Within ML-r2SCAN, quasi-harmonic to first order, Zr2CdZn2 (I4/mmm) is found to have a mean linear thermal expansion at 300 K by r2SCAN of 12.0 10⁻⁶/K.